A fitted model's guesses

When the (10-14) surface of CaNb2O6 [P63/mcm] is calculated with ML-r²SCAN, the ionization potential (IP) is 7.40 eV.
When the (0001) surface of Al3Zn4Ge4N11 [R-3m] is calculated with ML-r²SCAN, the ionization potential (IP) is 4.88 eV.
We ran ML-r²SCAN on the (0001) surface of ScCuTe2 [R-3m] and found that its ionization potential (IP) is 4.84 eV.
We ran ML-r²SCAN on the (0001) surface of Cd3Se2S [P63/mmc] and found that its ionization potential (IP) is 6.06 eV.